Approximate values from a learned model for materials that may not exist.

* AuBa<sub>2</sub>Pt<sub>3</sub>Sb<sub>4</sub> (P3m1, No. 156): ML-r²SCAN+rVV10 estimated bandgap energy 0.00 eV
* AcCu<sub>2</sub>O<sub>8</sub>Sr<sub>3</sub> (Amm2, No. 38), actinium–strontium anti-site defect pair, charge: 0: ML-DFT-r2SCAN formation energy of a pair of neighbouring anti-site defects -0.10 eV
* BiCr<sub>2</sub>GaS<sub>6</sub> (P2<sub>1</sub>/m, No. 11), neutral Ga monovacancy (V<sub>Ga</sub>), Ga-rich: ML-r²SCAN+rVV10 E<sub>f</sub> 3.75 eV
* Ni<sub>3</sub>C(01-12) on a NiF<sub>2</sub>(100) substrate, coincidence cell 2: ML-r²SCAN+rVV10 (remark: this method failed a lab check) interface separation energy 1.24 J/m2
* Sc on top of 4H-SiC(0001): ML-r²SCAN with HSE06 band edges (remark: this method failed a lab check) Φ<sub>Bn</sub> 1.34 eV
* amorphous Ge27In11Se62: ML-DFT-r2SCAN (remark: a learned potential made the glass) static dielectric constant ε<sub>0</sub> 12.3
* CaCu<sub>4</sub>N<sub>2</sub> (P4<sub>2</sub>/mnm, No. 136): ML-DFT-r2SCAN estimated bandgap energy 0.00 eV
* NaLuMg6S8 (Immm): ML-DFT-HSE06 ΔH<sub>f</sub> -1.66 eV per atom
* Al<sub>2</sub>Se<sub>3</sub> (aluminium selenide) (Cc, No. 9), (010) surface: an ML model of the study of adsorption in HSE06 (starting from r²SCAN+rVV10's structures) oxygen adsorption energy calculated with the HSE06 hybrid functional 0.95 eV
* NiO<sub>7</sub>TcV (P2<sub>1</sub>/c, No. 14), neutral O monovacancy (v<sub>O</sub>), O-rich: ML-r²SCAN+U E<sub>f</sub> 2.52 eV
* Cs<sub>4</sub>Fe<sub>2</sub>O<sub>5</sub> (P-1, No. 2), (100) surface: ML-r²SCAN+rVV10 ionization energy 2.23 eV
* As<sub>4</sub>Au<sub>3</sub>Si<sub>4</sub>W (P4mm, No. 99), (001) surface: ML-DFT-r2SCAN surface energy σ 0.58 J/m2
* BeCdS<sub>2</sub> (Pna2<sub>1</sub>, No. 33), Ga substituting for Be (Ga<sub>Be</sub>), in the growth that favours it most: ML-r²SCAN with HSE06 band edges (remark: further charges may be stable) defect formation enthalpy with the Fermi energy at midgap -0.11 eV
* glassy Al<sub>0.78</sub>Si<sub>0.13</sub>Te<sub>0.09</sub>O<sub>1.036</sub>N<sub>0.383</sub>: ML-r²SCAN with HSE06's shift (remark: a learned potential made the glass; this method failed a lab check) estimated E<sub>g</sub> (Tauc) 4.31 eV
* Ge<sub>6</sub>Ir<sub>4</sub>Sr (I-42m, No. 121): ML-DFT-r2SCAN plasma energy 2.71 eV
* glassy (TeO<sub>2</sub>)<sub>0.64</sub>(SiO<sub>2</sub>)<sub>0.26</sub>(ZrO<sub>2</sub>)<sub>0.1</sub>: ML-r²SCAN with HSE06's shift (remark: a learned potential made the glass; this method failed a lab check) estimated E<sub>g</sub> (Tauc) 3.75 eV
* K<sub>2</sub>NaZn<sub>2</sub>H<sub>5</sub>C<sub>4</sub>O<sub>14</sub> (P1, No. 1): ML-G0W0 with spin-orbit coupling estimated bandgap energy 7.99 eV
* AgCl<sub>6</sub>LuRb<sub>2</sub> (P-1, No. 2): ML-DFT-r2SCAN r2SCAN electronic dielectric constant 2.92
* BeCd<sub>2</sub>SSe<sub>2</sub> (R-3m, No. 166): ML-r²SCANh ΔH<sub>f</sub> -0.77 eV per atom
* WTe (P63/m): ML-r²SCAN+D4 ΔH<sub>f</sub> 0.00 eV per atom
* C18H14Cl4Br2O6 (P-1): ML-r²SCAN+rVV10 electron effective mass m* 6.2 m_e
* C<sub>7</sub>H<sub>4</sub>N<sub>2</sub>O<sub>2</sub> (P2<sub>1</sub>2<sub>1</sub>2<sub>1</sub>, No. 19): ML-r²SCAN and r²SCAN+rVV10 low-frequency dielectric constant 4.23
* Al<sub>2</sub>CoZr (Cmcm, No. 63): ML-DFT-r2SCAN ΔH<sub>f</sub> -0.56 eV per atom
* Pt<sub>3</sub>Mg deposited on a-SiO<sub>2</sub>: ML-DFT-r2SCAN (remark: a learned potential made the glass) work per unit area to separate the interface without relaxation 1.05 J/m2